Machine-learning estimates for possibly hypothetical materials (not simulated directly).

When R-3c Al2O3(0001) on P2/c ScTaO4(010) is calculated with ML-r2SCAN+rVV10 with HSE06 band edges, the valence band offset E_v(Al2O3) − E_v(ScTaO4) is 0.5 eV. We ran ML-DFT-r2SCAN on Cr3Fe5Ru2O15 (space group P3m1, trigonal) and found that its bulk modulus K is 216 GPa. When Ti2ZrNb (space group Cmcm) is calculated with ML-DFT-r2SCAN, the shear modulus of elasticity is 33 GPa. When a (001)-oriented C6H10ClN3 surface (space group C2/c, monoclinic) (from the bulk band edges) is calculated with ML-r2SCAN+rVV10, the ionisation energy is 5.9 eV.